Neural-network predictions for known or invented materials

[ML-r2SCAN+rVV10 shifted to the HSE06 gap] tetragonal Ge2 Po1 Se4 [I4/m]: direct-transition absorption onset at α = 1 × 10⁴ cm⁻¹ = 1.5 eV
[ML-r2SCAN shifted to the HSE06 gap] triclinic C16 Mo1 O48 Ti7 [P1̄]: direct-transition absorption onset at α = 1 × 10⁴ cm⁻¹ = 1.6 eV
[ML-r2SCAN shifted to the HSE06 gap] Zr2ScAlRh2O10 [P21/c]: direct-transition absorption onset at α = 1 × 10⁴ cm⁻¹ = 3.4 eV
[ML-r2SCAN+U shifted to the HSE06 gap] Mg2LaMoO6 [P21/c]: direct-transition absorption onset at α = 1 × 10⁴ cm⁻¹ = 1.7 eV
[ML-r2SCAN+U shifted to the HSE06 gap] monoclinic manganese(III) sulphate [P2₁/c]: direct-transition absorption onset at α = 1 × 10⁴ cm⁻¹ = 2.7 eV
[ML-r2SCAN shifted to the HSE06 gap] monoclinic Ca1 Cr3 O9 [C2/c]: direct-transition absorption onset at α = 1 × 10⁴ cm⁻¹ = 2.3 eV
[ML-r2SCAN shifted to the HSE06 gap] tetragonal Cd2 Hg1 Se5 Zn2 [I4̄m2]: direct-transition absorption onset at α = 1 × 10⁴ cm⁻¹ = 1.3 eV
[ML-r2SCAN+rVV10 shifted to the HSE06 gap] triclinic C₁₂H₁₂Br₆As₆Re [P1̄]: direct-transition absorption onset at α = 1 × 10⁴ cm⁻¹ = 2.5 eV
[ML-r2SCAN+rVV10 shifted to the HSE06 gap] LiCd2InS4 [P21/m]: direct-transition absorption onset at α = 1 × 10⁴ cm⁻¹ = 2.7 eV
[ML-r2SCAN shifted to the HSE06 gap] monoclinic Ca1 Gd2 O6 Pt1 [P2₁/c]: direct-transition absorption onset at α = 1 × 10⁴ cm⁻¹ = 4.2 eV
[ML-r2SCAN shifted to the HSE06 gap] Sr2(SeH)2BrF [P3m1]: direct-transition absorption onset at α = 1 × 10⁴ cm⁻¹ = 4.1 eV
[ML-r2SCAN+rVV10 shifted to the HSE06 gap] triclinic Cl2 F1 H5 Rb8 [P1̄]: direct-transition absorption onset at α = 1 × 10⁴ cm⁻¹ = 4.5 eV
[ML-r2SCAN+U shifted to the HSE06 gap] hexagonal Ba7 Co2 Ni3 O26 Po3 Sb2 [P6₃/m]: direct-transition absorption onset at α = 1 × 10⁴ cm⁻¹ = 2.2 eV
[ML-r2SCAN shifted to the HSE06 gap] LiZnYF6 [P-31c]: direct-transition absorption onset at α = 1 × 10⁴ cm⁻¹ = 8.9 eV
[ML-r2SCAN+rVV10 shifted to the HSE06 gap] triclinic Ga1 P1 Se3 Te1 [P1]: direct-transition absorption onset at α = 1 × 10⁴ cm⁻¹ = 2.4 eV
[ML-r2SCAN+U+rVV10 shifted to the HSE06 gap] CsMnPuCl6 [P312]: direct-transition absorption onset at α = 1 × 10⁴ cm⁻¹ = 4.9 eV
[ML-r2SCAN shifted to the HSE06 gap] trigonal C6 Co1 K1 La1 N6 [P3̄1c]: direct-transition absorption onset at α = 1 × 10⁴ cm⁻¹ = 4.1 eV
[ML-r2SCAN+rVV10 shifted to the HSE06 gap] monoclinic P4 Sn2 Sr3 [C2/c]: direct-transition absorption onset at α = 1 × 10⁴ cm⁻¹ = 1.7 eV
[ML-r2SCAN+U shifted to the HSE06 gap] trigonal Cs3 F9 Mg1 Mn2 [P3̄m1]: direct-transition absorption onset at α = 1 × 10⁴ cm⁻¹ = 7.1 eV
[ML-r2SCAN shifted to the HSE06 gap] rhombohedral Rb4 S8 Sc1 Y3 [R3m]: direct-transition absorption onset at α = 1 × 10⁴ cm⁻¹ = 3.6 eV
[ML-r2SCAN+rVV10 shifted to the HSE06 gap] monoclinic dihydropentaborane [P2₁/c]: direct-transition absorption onset at α = 1 × 10⁴ cm⁻¹ = 6.5 eV
[ML-r2SCAN shifted to the HSE06 gap] orthorhombic B1 H4 K1 O4 [P2₁2₁2₁]: direct-transition absorption onset at α = 1 × 10⁴ cm⁻¹ = 7.7 eV
[ML-r2SCAN shifted to the HSE06 gap] trigonal palladium difluoride [P3₁21]: direct-transition absorption onset at α = 1 × 10⁴ cm⁻¹ = 3.1 eV
[ML-r2SCAN+rVV10 shifted to the HSE06 gap] tetragonal Ag1 Cl4 F2 Fr2 Sc1 [P4₂/m]: direct-transition absorption onset at α = 1 × 10⁴ cm⁻¹ = 5.2 eV